Formula  Theory  Remark  Result
interface of Sr0.5Pb0.5Zr0.25Ge0.75O3 with PbTiO3, (001) orientation, at the in-plane lattice constant of NaTa0.75Nb0.25O3  an ML model of a dielectric-dependent hybrid with spin–orbit coupling  this method failed a lab check  conduction band offset E_c(PbTiO3) − E_c(Sr0.5Pb0.5Zr0.25Ge0.75O3) -0.9 eV
LaGaO3/PbSnO3 on PbGeO3(001)  an ML model of a dielectric-dependent hybrid with spin–orbit coupling  this method failed a lab check  conduction band offset E_c(PbSnO3) − E_c(LaGaO3) -1.9 eV
interface of Ca0.5Pb0.5Hf0.5Ti0.5O3 with SrSnO3, (001) orientation, at the in-plane lattice constant of KNbO3  an ML model of a dielectric-dependent hybrid with spin–orbit coupling  this method failed a lab check  conduction band offset E_c(SrSnO3) − E_c(Ca0.5Pb0.5Hf0.5Ti0.5O3) -0.6 eV
interface of Ca0.5Sr0.5SnO3 with La0.5Y0.5Ga0.5Sc0.5O3, (001) orientation, at the in-plane lattice constant of LaScO3  an ML model of a dielectric-dependent hybrid with spin–orbit coupling  this method failed a lab check  conduction band offset E_c(La0.5Y0.5Ga0.5Sc0.5O3) − E_c(Sr0.5Ca0.5SnO3) 2.7 eV
interface of PbTi0.75Zr0.25O3 with K0.5Ag0.5Ta0.25Nb0.75O3, (001) orientation, at the in-plane lattice constant of NdScO3  an ML model of a dielectric-dependent hybrid with spin–orbit coupling  this method failed a lab check  conduction band offset E_c(K0.5Ag0.5Ta0.25Nb0.75O3) − E_c(PbZr0.25Ti0.75O3) -0.3 eV
PbTiO3/K0.5Ag0.5Ta0.75Sb0.25O3 on PbSnO3(001)  an ML model of a dielectric-dependent hybrid with spin–orbit coupling  this method failed a lab check  conduction band offset E_c(K0.5Ag0.5Ta0.75Sb0.25O3) − E_c(PbTiO3) 0.4 eV
interface of KNbO3 with LaGa0.75Al0.25O3, (001) orientation, at the in-plane lattice constant of KTaO3  an ML model of a dielectric-dependent hybrid with spin–orbit coupling  this method failed a lab check  conduction band offset E_c(LaAl0.25Ga0.75O3) − E_c(KNbO3) 2.7 eV
β-Al0.75Ga1.25O3/β-AlGaO3 on β-Al0.5In0.25Ga1.25O3(010)  an ML model of a dielectric-dependent hybrid with spin–orbit coupling  this method failed a lab check  conduction band offset E_c(β-AlGaO3) − E_c(β-Al0.75Ga1.25O3) 0.3 eV
β-Al0.75Ga1.25O3/β-Al1.25Ga0.75O3 on β-Ga2O3(001)  an ML model of a dielectric-dependent hybrid with spin–orbit coupling  this method failed a lab check  conduction band offset E_c(β-Al1.25Ga0.75O3) − E_c(β-Al0.75Ga1.25O3) 0.5 eV
interface of Bi0.5Y0.5ScO3 with KNb0.5Ta0.5O3, (001) orientation, at the in-plane lattice constant of K0.5Ag0.5NbO3  an ML model of a dielectric-dependent hybrid with spin–orbit coupling  this method failed a lab check  conduction band offset E_c(KTa0.5Nb0.5O3) − E_c(Y0.5Bi0.5ScO3) -1.8 eV
interface of LaScO3 with Ba0.5Pb0.5Zr0.5Ge0.5O3, (001) orientation, at the in-plane lattice constant of SrSn0.5Ti0.5O3  an ML model of a dielectric-dependent hybrid with spin–orbit coupling  this method failed a lab check  conduction band offset E_c(Ba0.5Pb0.5Zr0.5Ge0.5O3) − E_c(LaScO3) -1.4 eV
interface of BiScO3 with Ba0.5Ca0.5Sn0.25Ge0.75O3, (001) orientation, at the in-plane lattice constant of SrHfO3  an ML model of a dielectric-dependent hybrid with spin–orbit coupling  this method failed a lab check  conduction band offset E_c(Ba0.5Ca0.5Sn0.25Ge0.75O3) − E_c(BiScO3) -2.0 eV
interface of β-Ga0.5Al1.5O3 with β-Ga2O3, (001) orientation, at the in-plane lattice constant of β-Al0.5In0.5GaO3  an ML model of a dielectric-dependent hybrid with spin–orbit coupling  this method failed a lab check  conduction band offset E_c(β-Ga2O3) − E_c(β-Al1.5Ga0.5O3) -1.2 eV
interface of Pb0.5Sr0.5HfO3 with LaScO3, (001) orientation, at the in-plane lattice constant of Sr0.5Pb0.5Sn0.25Ti0.75O3  an ML model of a dielectric-dependent hybrid with spin–orbit coupling  this method failed a lab check  conduction band offset E_c(LaScO3) − E_c(Sr0.5Pb0.5HfO3) 1.4 eV
LaGa0.25Sc0.75O3/BaTiO3 on PrScO3(001)  an ML model of a dielectric-dependent hybrid with spin–orbit coupling  this method failed a lab check  conduction band offset E_c(BaTiO3) − E_c(LaGa0.25Sc0.75O3) -3.0 eV
interface of PbSnO3 with LaInO3, (001) orientation, at the in-plane lattice constant of SrTiO3  an ML model of a dielectric-dependent hybrid with spin–orbit coupling  this method failed a lab check  conduction band offset E_c(LaInO3) − E_c(PbSnO3) 1.5 eV
interface of β-Ga1.75In0.25O3 with β-Al0.25In0.5Ga1.25O3, (−201) orientation, at the in-plane lattice constant of β-AlIn0.25Ga0.75O3  an ML model of a dielectric-dependent hybrid with spin–orbit coupling  this method failed a lab check  conduction band offset E_c(β-Al0.25In0.5Ga1.25O3) − E_c(β-In0.25Ga1.75O3) 0.0 eV
β-Al1.5In0.5O3/β-Al0.5Ga1.5O3 on β-Ga2O3(−201)  an ML model of a dielectric-dependent hybrid with spin–orbit coupling  this method failed a lab check  conduction band offset E_c(β-Al0.5Ga1.5O3) − E_c(β-Al1.5In0.5O3) -0.7 eV
interface of LaScO3 with BiY0.5In0.5O3, (001) orientation, at the in-plane lattice constant of LaYO3  an ML model of a dielectric-dependent hybrid with spin–orbit coupling  this method failed a lab check  conduction band offset E_c(BiIn0.5Y0.5O3) − E_c(LaScO3) -1.6 eV
interface of BaGe0.5Ti0.5O3 with SrSnO3, (001) orientation, at the in-plane lattice constant of BaTiO3  an ML model of a dielectric-dependent hybrid with spin–orbit coupling  this method failed a lab check  conduction band offset E_c(SrSnO3) − E_c(BaTi0.5Ge0.5O3) -0.5 eV
interface of β-Al1.5In0.25Ga0.25O3 with β-Al1.25In0.5Ga0.25O3, (010) orientation, at the in-plane lattice constant of β-Ga2O3  an ML model of a dielectric-dependent hybrid with spin–orbit coupling  this method failed a lab check  conduction band offset E_c(β-Al1.25In0.5Ga0.25O3) − E_c(β-Al1.5In0.25Ga0.25O3) -0.6 eV
interface of β-Ga1.25Al0.75O3 with β-Al0.25In0.5Ga1.25O3, (001) orientation, at the in-plane lattice constant of β-Al0.25In0.25Ga1.5O3  an ML model of a dielectric-dependent hybrid with spin–orbit coupling  this method failed a lab check  conduction band offset E_c(β-Al0.25In0.5Ga1.25O3) − E_c(β-Al0.75Ga1.25O3) -0.7 eV
interface of PbTiO3 with LaY0.25Al0.75O3, (001) orientation, at the in-plane lattice constant of K0.5Ag0.5NbO3  an ML model of a dielectric-dependent hybrid with spin–orbit coupling  this method failed a lab check  conduction band offset E_c(LaAl0.75Y0.25O3) − E_c(PbTiO3) 2.8 eV
interface of PbHf0.5Zr0.5O3 with Ca0.5Ba0.5HfO3, (001) orientation, at the in-plane lattice constant of BaZrO3  an ML model of a dielectric-dependent hybrid with spin–orbit coupling  this method failed a lab check  conduction band offset E_c(Ba0.5Ca0.5HfO3) − E_c(PbZr0.5Hf0.5O3) 1.4 eV